ML-r2SCAN+rVV10 gives Rb9Br4Cl3F2 [P-3m1] a mean electron mass of 0.45 electron masses. ML-r2SCAN+rVV10 predicts that the Li2MgGeTe4 (001) surface [I-42m] has a surface energy of 0.41 J/m². ML-r2SCAN+rVV10 gives B6S7 [P21/m] a predicted band gap of 1.88 eV. ML-r2SCAN meta-GGA predicts that Mg2Sn2Ta [Cmmm] has an energy of formation of 0.00 eV per atom. ML-r2SCAN meta-GGA predicts that Be4TeS3 [Pmn21] has a predicted band gap of 3.43 eV. an ML model of a dielectric-dependent hybrid+SOC gives AgTaO3/YLuO3 on YInO3(001) (remark: this method failed a lab check) an electron barrier from the first layer into the second of 3.01 eV. ML-r2SCAN+rVV10 gives the Ag(111)/Ti-terminated CaTiO3(010) interface (remark: this method failed a lab check) a work of separation of 0.83 J/m². ML-HSE06 hybrid DFT predicts that CaCoCrSnO6 [R3] has a predicted band gap of 3.40 eV. ML-HSE06 hybrid DFT predicts that SrY2Te15Ru6 [P-1] has an electronic permittivity of 15.0. ML-HSE06 hybrid DFT gives Al2VSe2S2 [Cmc21] a predicted band gap of 2.62 eV. ML-r2SCAN+rVV10 gives amorphous Zn51Ge49 oxide (remark: a learned potential made the glass) a density of 4.89 g/cm³. ML-r2SCAN with hybrid band edges predicts that amorphous Ti0.7Si0.3O1.65 on GaN (remark: a learned potential made the glass; this method failed a lab check) has an electron barrier of 1.24 eV. ML-r2SCAN meta-GGA gives Tb(SO3)Cl [Pnma] (remark: without LO-TO splitting) a top optical phonon of 1119 cm⁻¹. ML-r2SCAN with HSE06's shift gives a-Ge–Sb–Se (7 at.% Ge, 37 at.% Sb and 56 at.% Se) (remark: a learned potential made the glass; this method failed a lab check) a predicted Tauc gap of 1.22 eV. ML-r2SCAN with HSE06 band edges predicts that calcium replacing sodium (Ca_Na) in Na3AgO2 [Ibam] (remark: further charges may be stable) has a transition level above valence band (+1/0) of 2.05 eV. ML-r2SCAN+rVV10 predicts that the Ag(001)/TaC(110) interface (remark: this method failed a lab check) has a work of separation of 2.54 J/m². ML-r2SCAN meta-GGA predicts that Lu2SnO4 [Immm] has a mean linear thermal expansion at 300 K of 7.4 ppm/K. ML-r2SCAN meta-GGA predicts that the C24H38N2O4 (221) surface [P-1] has a surface energy of 0.08 J/m². ML-r2SCAN meta-GGA predicts that Sc3NiIn5 [P-62m] has a resistivity at 300 K of 37.2 μΩ cm. ML-r2SCAN meta-GGA gives the Zr6MnIr5 (221) surface [Cmmm] a surface energy of 1.74 J/m². ML-r2SCAN meta-GGA gives BaNbF7 [P21/m] a hole mass of 9.2 m_e. ML-r2SCAN+rVV10 gives a-As–Te–Se (12 at.% As, 40 at.% Te and 48 at.% Se) (remark: a learned potential made the glass) a formation energy of 0.08 eV/atom. ML-HSE06+SOC predicts that In0.0625Al0.9375N/Al0.5Ga0.5N on Al0.1875Ga0.8125N(0001) (remark: this method failed a lab check) has a hole barrier from the first layer into the second of -0.23 eV. ML-r2SCAN+rVV10 and HSE06 gives MnCrAlS4 [I-4] an electronic permittivity of 5.54.